Output of a DFT surrogate for known or invented materials:

[ML-HSE] Na3SbO3 (I-43m, #217), Br_O defect (remark: further charges may be stable): acceptor ionization energy (1-/0) = 3.0 eV
[ML-r2SCAN+rVV10 with HSE06 band edges] Pb2ZrSe4 (Pbam), interstitial Se (remark: further charges may be stable): acceptor ionization energy (1-/0) = 0.8 eV
[ML-r2SCAN with HSE06 band edges] AlP (F-43m), Rb on P's site (remark: further charges may be stable): acceptor ionization energy (1-/0) = 1.8 eV
[ML-HSE] Ca4LaO(BiO3)3 (Cm, #8), V_O defect (remark: further charges may be stable): acceptor ionization energy (1-/0) = 3.1 eV